Si$_{2}$SeS$_{3}$ (Cm), Br on the Se site (Br$_{\mathrm{Se}}$) by ML-r2SCAN+rVV10 with HSE06 band edges (remark: further charges may be stable) → (0/−) charge transition level above the VBM 2.6 eV
La$_{2}$Si$_{2}$O$_{7}$ (100) (P2$_{1}$/c)/MoTe$_{2}$ (0001) (P6$_{3}$/mmc) heterostructure by ML-r2SCAN+rVV10 with HSE06 band edges → valence band offset ΔE$_{v}$ (positive if lower in the substrate) -1.2 eV
Y3FeGe3 (C2/m), Fe and Ge on each other's sites, charge: 0 by ML-r2SCAN meta-GGA → energy required to interchange two atoms on nearby lattice sites 1.8 eV
Sr$_{15}$Au$_{4}$ (Pm$\bar{3}$n) by ML-HSE06 hybrid DFT → predicted VBM–CBM gap 0.0 eV
GeSeS (I$\bar{4}$2m), Ta on the Se site (Ta$_{\mathrm{Se}}$) by ML-HSE06 hybrid DFT (remark: further charges may be stable) → (0/−) charge transition level above the VBM 1.9 eV
LiTcO(PO$_{4}$)·2H$_{2}$O (Cmce) by ML-HSE06 hybrid DFT → predicted VBM–CBM gap 3.4 eV
YSc$_{5}$Bi$_{2}$Te$_{12}$ (R$\bar{3}$m) by ML-DFT (PBEsol) → shear modulus 17 GPa
LiCa$_{3}$OsO$_{6}$ (R$\bar{3}$c), calcium–lithium anti-site defect pair, charge: 0 by ML-r2SCAN meta-GGA → energy required to interchange two atoms on nearby lattice sites 1.4 eV
a-Ga–Ge–As–Se (30 at.% Ga, 5 at.% Ge, 7 at.% As and 58 at.% Se) by ML-r2SCAN+D3 (remark: a learned potential made the glass) → predicted band gap E$_{g}$ excluding band-tail states 1.8 eV
a-Si–As–Sb–Te–S (6 at.% Si, 26 at.% As, 18 at.% Sb, 42 at.% Te and 8 at.% S) by an ML model of a learned potential → mass per unit volume 5.1 g/cm³
a-SiO$_{2}$/a-HfO$_{2}$ heterostructure with a ternary oxide interlayer of 75 cation% Yb and 25 cation% Li by ML-r2SCAN meta-GGA (remark: a learned potential made the glass; this method failed a lab check; the HfO2 is largely crystalline) → threshold voltage shift -0.50 V
β-Al$_{0.25}$In$_{0.5}$Ga$_{1.25}$O$_{3}$/β-AlIn$_{0.5}$Ga$_{0.5}$O$_{3}$ heterostructure on a (001) β-Al$_{0.5}$Ga$_{1.5}$O$_{3}$ substrate by an ML model of a dielectric-dependent hybrid + spin-orbit coupling (remark: this method failed a lab check) → valence band offset ΔE$_{v}$ (positive if lower in the second layer) 0.2 eV
CaCO$_{3}$ (21$\bar{3}$4) (R$\bar{3}$c) with a MgB$_{2}$ (10$\bar{1}$0) (P6/mmm) overlayer by ML-r2SCAN+rVV10 (remark: this method failed a lab check) → work of separation W$_{sep}$ 1.1 J m⁻²
amorphous aluminum yttrium oxide (Y/(Al+Y) = 0.2) by ML-r2SCAN meta-GGA (remark: a learned potential made the glass) → predicted band gap (tail states included) 4.2 eV
Ba$_{23}$Sr$_{23}$La$_{12}$As$_{2}$ (Pm) by ML-r2SCAN meta-GGA → shear modulus 7 GPa
Nb$_{2}$Si$_{2}$Ni$_{3}$Os$_{2}$Ru$_{3}$ (Pbcn), nickel–osmium anti-site defect pair, charge: 0 by ML-r2SCAN meta-GGA → energy required to interchange two atoms on nearby lattice sites -0.1 eV